Approximate values from a learned model for real and hypothetical materials (not calculations):

Au2(O2)F6 (C2/m) | ML-r2SCAN+rVV10 | effective mass of a hole (m*h) 2.98 m₀
monoclinic AuPt5Zn6 (#10) | ML-DFT-r2SCAN | K0 189 GPa
W host with As solute at T = 650 K | ML-DFT-r2SCAN | ΔG_seg at grain boundaries -1.86 eV
orthorhombic AtCa5FIr2 (#41) | ML-DFT-r2SCAN | K0 43.2 GPa
monoclinic Al3Bi2Ca2Ga3O15 (#5) | ML-DFT-r2SCAN | static dielectric constant ε0 16.1
tetragonal Al2AuSc2 (#127) | ML-DFT-r2SCAN | formation enthalpy -0.62 eV atom⁻¹
trigonal CdGa2OP2 (#156), (11-20) facet | ML-DFT-r2SCAN | ionisation energy 5.51 eV
Se0.49Sb0.22Si0.2Ge0.09 glass | ML-DFT-HSE06 (remark: a learned potential made the glass) | predicted gap without tail states 1.92 eV